Zr4Sc2Cd3Se3N7O15 [P-1] by ML-r2SCAN → estimated band gap 0.40 eV
Ca2BN2F [Pnma], (210)-oriented surface, from the bulk band edges by ML-r2SCAN → ionization energy 4.47 eV
omega-phase Ti, dilute Cu dopant by ML-r2SCAN → heat of solution from its element 0.43 eV
CsMn3O6 [C2/m] by ML-r2SCAN+U → hole mass 4.7 m_e
Ti2N/3C-SiC(110) interface by ML-r2SCAN with HSE06 band edges (remark: this method failed a lab check) → electron barrier 0.49 eV
InAlTe3 [Cc], Mg(In) by ML-r2SCAN+rVV10 with HSE06 band edges (remark: further charges may be stable) → transition level above valence band (0/-1) 0.13 eV
La5GeTe4 [I4/m], (100)-oriented surface by ML-r2SCAN+rVV10 → work function 2.78 eV
4H-SiC/a-Ca0.9Y0.1O1.05 interface by ML-r2SCAN with hybrid band edges (remark: a learned potential made the glass; this method failed a lab check) → electron barrier -0.62 eV